## Cr2Ti7Sb2As4 [I-4m2]
ML-r2SCAN meta-GGA results
N(EF): 0.560 per eV per atom

## Ba-Sr-Mg compound Ba4Sr15Mg [P-3m1]
ML-r2SCAN meta-GGA results
N(EF): 0.88 per eV per atom

## Ni2GeSi [P21/c]
ML-r2SCAN meta-GGA results
N(EF): 0.254 per eV per atom

## Ag-Pt compound AgPt4 [R-3m]
ML-r2SCAN meta-GGA results
N(EF): 1.20 per eV per atom

## La-Co-In compound La4CoIn8 [Pmm2]
ML-r2SCAN meta-GGA results
N(EF): 0.526 per eV per atom

## Ba3Al2Si4 [C2/m]
ML-r2SCAN meta-GGA results
N(EF): 0.213 per eV per atom

## Zn-Pd-Ag compound Zn6PdAg3 [P2_1/m]
ML-r2SCAN meta-GGA results
N(EF): 0.254 per eV per atom

## lanthanum iron zinc boride LaFe2Zn2B [P4/mmm]
ML-r2SCAN meta-GGA results
N(EF): 0.414 per eV per atom